Machine-learning estimates, not calculations

compound & symmetry & system & method & binding energy associated with Ge_Mg(-2) + Zr_Mg(0) → Ge_Mg–Zr_Mg(-2) [eV] \\
\hline
MgO & Fm-3m & Ge_Mg-Zr_Mg complex & ML-predicted HSE06 & 1.32 \\